Machine-learning estimates, not calculations

crystal & symmetry & case & functional & remark & result \\
\hline
wurtzite AlN & P63mc & Li on Al's site next to interstitial N & ML-HSE06 & shallow levels aren't counted & E_C − ε(0/-1) 3.64 eV \\
β-Si3N4 & - & substitutional lithium on the silicon sublattice beside aluminum on the silicon site & estimated HSE06 & shallow levels aren't counted & ε(0/-1) referenced to the valence band edge 0.94 eV \\
4H-SiC & P63mc & tantalum on the carbon site paired with a vacant silicon site & estimated HSE06 & - & binding energy for Ta_C(+2) + v_Si(0) → Ta_C–v_Si(+2) 4.36 eV \\
Hf0.5Zr0.5O2 in hafnia's polar orthorhombic form, with Hf and Zr in alternate (001) planes & - & nearest-neighbor pair of a V_Hf vacancy and Ca at a Hf site & estimated HSE06 & - & binding energy of the neutral pair 1.38 eV \\
YF3 & - & interstitially diffusing Se carrying total charge -2, orthorhombic & ML-HSE06 & - & diffusion barrier 1.06 eV \\
C & Fd-3m & C at an interstitial site directly beside Si occupying one C site & ML-estimated HSE06 & - & complex binding energy, Si_C(0) + C_i(+1) → Si_C–C_i(+1) 1.29 eV \\
bixbyite Y2O3 & - & vacancy of Y next to interstitial Cl & ML-predicted HSE06 & shallow levels aren't counted & 0/-1 charge-state transition energy above the VBM 1.57 eV \\
zircon, ZrSiO4 & - & nearest-neighbour pair of a single Ge atom replacing Si and F substituting for O & ML-HSE06 & - & energy gain upon F_O(-1) + Ge_Si(0) → F_O–Ge_Si(-1) 1.56 eV \\